Estimates, from a fitted model

compound | ML-estimated direct gap E_g^d [electron volts]
MgCl1.95H0.05 | 7.79
MnCdO2 | 2.04
BaTi4Cu3O12 | 2.15
AgBiCl4 | 3.62
ClF5 | 5.59
K2PdN2 | 1.87
WSe2O9 | 4.24
NbCuW2O8 | 1.29